Properties predicted by machine learning for known or invented materials (not simulated directly)

Formula & Symmetry & Theory & Interband ε2 (1.25 eV) \\
\hline
Ba₄Cu₆F₁₉ & I23, #197 & ML-r2SCAN & 0.284 \\
Pt₇GaGe₂ & I4/mmm, #139 & ML-r2SCAN & 36.6 \\
Zr₇Co₂Ag₂ & Imm2, #44 & ML-r2SCAN & 34.6 \\
CaMgIr & P-62m, #189 & ML-r2SCAN & 30.6 \\
Zr₃Ti & P6₃/mmc, #194 & ML-r2SCAN & 39.7 \\
HfAu₈Al₂ & C2/m, #12 & ML-r2SCAN & 43.2 \\
Hf₃W₂Au & P4/mmm, #123 & ML-r2SCAN & 28.7 \\
Be2GaSnSe4 & I-42m & ML-r2SCAN+rVV10 & 2.44 \\
LaAs₂C₂ & P4/mbm, #127 & ML-r2SCAN & 8.2 \\
SrRh₂B₂N & I4/mmm, #139 & ML-r2SCAN & 12.5 \\
Mo₂Ir₅Pt₂ & C2/m, #12 & ML-r2SCAN & 65 \\
Hf3ZrGa2Ge6Pd32 & R-3m & ML-r2SCAN & 33.8 \\
Y₂Rh₆SiB & Fm-3m, #225 & ML-r2SCAN & 19.7 \\
Mg3Pd4Pt & P21/m & ML-r2SCAN & 27.5 \\
SrPd4Si3 & P1 & ML-r2SCAN & 28.6 \\
La₂IrCu & P2₁/m, #11 & ML-r2SCAN & 20.2 \\
ZnIn₇Si₈Pt₁₀ & C2/m, #12 & ML-r2SCAN & 23.2 \\
Rh₅Ga₄Sn & P4/mmm, #123 & ML-r2SCAN & 23.6 \\
Ta₂MnCr₂Ga₂Ni & R-3m, #166 & ML-r2SCAN & 29.1 \\
MgTi2Rh3 & P4/mmm & ML-r2SCAN & 26.2 \\
YZn₃ & R-3m, #166 & ML-r2SCAN & 31.9 \\
Ti₃InSn₄Se₁₅ & Fmm2, #42 & ML-r2SCAN+rVV10 & 5.29 \\
Zr2YZn & P4mm & ML-r2SCAN & 33.0 \\
Hf₁₅Ta₃Al₃Sn₄C₅ & P6₃mc, #186 & ML-r2SCAN & 28.4 \\